Formula  Space group  Functional  E$_{surf}$ [J m-2]
La$_{2}$Ge$_{3}$(001) surface  Immm  ML-r²SCAN  0.75